Estimates from a network trained on simulations (not simulated directly).

[ML-r²SCAN+U] Y2FeInO6 (P21/c): maximum spin moment within an atomic sphere = 4.00 μB
[ML-r2SCAN] Cu3 Ni2 O20 Y10 (C222): maximum spin moment within an atomic sphere = 1.50 μB